This document contains no calculations or measurements, only machine-learned estimates of what each named method would give. Some random noise has been added.

Estimated HSE06 puts the complex binding energy for neutral pair from neutral constituents (positive means attraction) for an Y<sub>Si</sub>-Ni<sub>Si</sub> pair in diamond cubic Si (No. 227) at about 1.5 eV.
If you need the pair binding energy (positive if bound) for neutral defects for a defect pair of substitutional beryllium and substitutional chromium (Be_Si–Cr_Si) in Si-I, estimated HSE06 gives about 1.0 eV.
Result for a Sc-for-Si substitution paired with a Re-for-Ge substitution (Sc_Si–Re_Ge) in zinc blende SiGe (modeled as an ordered alloy), estimated HSE06 level, binding energy (neutral pair from neutral constituents, > 0 is attractive): 1.50 eV.
Going by estimated HSE06, the binding energy (neutral pair from neutral constituents, > 0 is attractive) for As on Ge's site next to interstitial Co in diamond-cubic Ge (Fd-3m) should be 0.7 eV.
The E_b (neutral defects, isolated defects minus complex) that estimated HSE06 assigns to a defect pair of Co in an interstitial position and C in an interstitial position (Coᵢ–Cᵢ) in diamond cubic Si (Fd3̄m, No. 227) is 1.2 eV.
The predicted complex binding energy (neutral pair from neutral constituents, positive = bound) for Au incorporated on the Ge sublattice complexed with vanadium incorporated on the Si sublattice in zinc-blende Si0.5Ge0.5 (ordered alloy), using estimated HSE06, is 1.3 eV.
The estimated HSE06 result for the binding energy Eb (positive if bound) for neutral pair from neutral constituents of a Mg-on-Ge substitution next to a Na-on-Ge substitution in zinc blende SiGe (alloy in an ordered configuration) is about 1.18 eV.
The estimated HSE06 value of the pair binding energy for neutral defects (positive if bound) for a pair made of gold on a lattice site and scandium on a lattice site in Si-I is about 1.3 eV.
Evaluating the sequential binding energy (energy with which the preformed neutral cluster holds one further neutral interstitial) for titanium at an interstitial site bound to the AlV complex in elemental silicon with estimated HSE06 gives about 2.2 eV.
Note on the Hfᵢ-Mg_{Si} complex in Si: binding energy (positive if they attract) (between neutral defects) with estimated HSE06 is about 2.4 eV.
According to estimated HSE06, the E_bind (positive if bound) for neutral pair from neutral constituents for the (Ptᵢ–Hf_Ge) defect complex in Ge equals about 2.43 eV.
With the estimated HSE06 functional, the interstitial detachment energy (cost of moving the added interstitial far from the cluster, all species neutral) for an extra oxygen atom between lattice sites added to a monovacancy with four Bi substituted in its first shell in diamond cubic Si (Fd-3m) works out to 0.8 eV.
For the complex formed by C on the Si site and N on the Ge site in zinc-blende Si0.5Ge0.5 (an ordered alloy), we find the estimated HSE06 association energy (neutral pair from neutral constituents, isolated defects minus complex) to be about 0.6 eV.
Applied to aluminum at an interstitial site bound to a vacancy whose nearest neighbours include one Ga in diamond-cubic germanium (Fd-3m, #227), estimated HSE06 gives the incremental binding energy (separate cluster and interstitial minus the combined complex, all neutral) as 5.30 eV.
Note on Na_i–Ta_Ge in diamond-cubic Ge: binding energy of the complex (neutral pair from neutral constituents, isolated defects minus complex) with estimated HSE06 is 0.55 eV.
Checked the estimated HSE06 pairing energy for neutral pair from neutral constituents (positive = bound) for the Cd_Si-Zn_Si complex in zinc-blende Si0.5Ge0.5 (chemically ordered alloy) and got 0.74 eV.
The complex binding energy for neutral pair from neutral constituents (energy cost of separating the pair) obtained with estimated HSE06 for the scandium–tungsten complex (Sc_Si–W_i) in Si-I is 2.37 eV.
